Estimates, from a fitted model

# ML-estimated fundamental gap [eV]
Ga1.4In0.6CuS3.5: 1.94
Ge2Nb2O7: 2.60
Na9Y2In6As9P2: 0.99
AsH4BrCl6: 3.88
KPrW2O8: 4.19
GdTmO3: 5.80
Sn0.28Ir0.72O2: 1.01
Bi1.5Sb0.5Te0.5Se2.5: 0.29